Neither calculated nor measured, every value below is a machine-learned model's estimate of what the named method would find. Some random noise has been added.

In ML-predicted r2SCAN, the best-site segregation energy (interface minus semiconductor interior) associated with an interface between Ti2N and Si(001) containing substitutional Mg on the Si site (remark: an idealized interface) is -2.15 eV.
Here the interfacial segregation energy (energy at the preferred interface site, taking the semiconductor interior as zero) for one N atom in place of a host Si atom at the interface that Si(001) forms with Zr5Ge3 (remark: an idealized interface) is given by ML-predicted r2SCAN as about -3.5 eV.
What does ML-predicted r2SCAN give for the interface segregation energy of the Nb_i defect at an interface site in the Ru/Ge(001) stack (remark: an idealized interface)? about -2.50 eV.
ML-predicted r2SCAN puts the interfacial segregation energy (energy at the preferred interface site, taking the semiconductor interior as zero) for one Mn atom in an interstitial position at the boundary between Ge(110) and a film of W (bcc) (remark: an idealized interface) at -3.50 eV.
System: a single Hf interstitial at the interface that SiGe(001) forms with amorphous Hf0.7Al0.3O1.59N0.18 (remark: an idealized interface; a learned potential made the glass); functional: ML-predicted r2SCAN; interfacial segregation energy (energy at the preferred interface site, taking the semiconductor interior as zero): -4.6 eV.
If you need the segregation energy (negative when the best interface site is more stable than a site inside the semiconductor) for one vanadium atom in an interstitial position at the junction of Cu and Si(001) (remark: an idealized interface), ML-predicted r2SCAN gives about -1.2 eV.
ML-predicted r2SCAN | an interstitial Sc atom at an interface site in the VIr/Si(111) stack (remark: an idealized interface) | segregation energy (negative when the best interface site is more stable than a site inside the semiconductor) | -3.1 eV
The ML-predicted r2SCAN number for the segregation energy per dopant atom of interstitial H at the interface of Si(001) with an overlayer of Cr (bcc) (remark: an idealized interface) is -1.6 eV.
Note on the Mn interstitial sitting between the Ti3Rh5 (relaxed from COD 1523696) film and the Si(111) surface (remark: an idealized interface): segregation energy (best interface site versus semiconductor bulk, negative values favour pile-up) with ML-predicted r2SCAN is about -1.2 eV.
We report the ML-predicted r2SCAN segregation energy for an interface between ScPt3 and Si(111) containing C at a site normally held by Si (remark: an idealized interface) as -0.7 eV.
